Estimates for ideal, clean interfaces

At the estimated r²SCAN+rVV10 level, a film of CuGaTe2(110) on PbZrO3(100) shows a work of separation per unit area of 0.62 J/m².

According to estimated r²SCAN+rVV10, a film of Bi(0001) on VIr3(111) has a work of separation per unit area of 1.62 J/m².

According to estimated r²SCAN+rVV10, a film of NbP(101) on PtAl(111) has a work of separation per unit area of 3.41 J/m².

At the estimated r²SCAN+rVV10 level, a film of ThOS(001) on TlCl(100) shows a work of separation per unit area of 0.26 J/m².

At the estimated r²SCAN+rVV10 level, a film of TaO2(100) on RuGa2(111) (remark: this method failed a lab check: work of separation) shows a work of separation per unit area of 1.68 J/m².

At the estimated r²SCAN+rVV10 level, a film of CoPt(100) on Ti2O(01-11) shows a work of separation per unit area of 4.33 J/m².

According to estimated r²SCAN+rVV10, a film of PrHg(111) on LaPt2(111) has a work of separation per unit area of 3.02 J/m².

At the estimated r²SCAN+rVV10 level, the Hf-ended orthorhombic perovskite-type SrHfO3(010)/Au(001) interface (remark: this method failed a lab check: a work of adhesion's change between two substrates) shows an interface separation energy of 1.06 J/m².

At the estimated r²SCAN+rVV10 level, a film of Zr3Ge(100) on ScGe(111) shows a work of separation per unit area of 2.51 J/m².

At the estimated r²SCAN+rVV10 level, P6/mmm LaGa2(0001) on P63mc ZnS(0001)A (remark: this method failed a lab check: work of separation) shows a work of separation per unit area of 1.7 J/m².

At the estimated r²SCAN+rVV10 level, a film of NiTiO3(0001) on CaMg2As2(0001) shows a work of separation per unit area of 1.61 J/m².

At the estimated r²SCAN+rVV10 level, a film of PrN(100) on Bi2TeO6(010) shows a work of separation per unit area of 2.25 J/m².

At the estimated r²SCAN+rVV10 level, a film of Na(100) on V3Sn(110) shows a work of separation per unit area of 1.29 J/m².

According to estimated r²SCAN+rVV10, a film of AlB2-type YSi2(10-10) on Cu3Sn(021) has a work of separation per unit area of 1.97 J/m².

According to estimated r²SCAN+rVV10, a film of CoSn(0001) on BeSe(110) (remark: this method failed a lab check: work of separation) has a work of separation per unit area of 1.13 J/m².

At the estimated r²SCAN+rVV10 level, Cmcm Y3Ge4(001) on Cmcm HfTe5(021) shows a work of separation per unit area of 1.15 J/m².

At the estimated r²SCAN+rVV10 level, I41/amd YSi2(101) on I41md TaP(101) shows a work of separation per unit area of 2.72 J/m².

At the estimated r²SCAN+rVV10 level, a film of Nb3Sn(100) on monoclinic BiVO4(010) (remark: this method failed a lab check: work of separation) shows a work of separation per unit area of 2.67 J/m².

According to estimated r²SCAN+rVV10, a film of Cu2MgSiSe4(010) on BaO2(110) has a work of separation per unit area of 0.36 J/m².

According to estimated r²SCAN+rVV10, a film of NbB2(0001) on CoSn(0001) has a work of separation per unit area of 5.37 J/m².

According to estimated r²SCAN+rVV10, a film of Tl(10-11) on Hf3AlN(010) has a work of separation per unit area of 2.37 J/m².

At the estimated r²SCAN+rVV10 level, a film of NbRh3(110) on Ru2Si(010) shows a work of separation per unit area of 4.55 J/m².

According to estimated r²SCAN+rVV10, I4/mmm NbPd3(112) on Cmc21 Ca3Ti2O7(110) (remark: this method failed a lab check: work of separation) has a work of separation per unit area of 1.54 J/m².

At the estimated r²SCAN+rVV10 level, a film of W5Si3(110) on LaPt2(111) shows a work of separation per unit area of 3.05 J/m².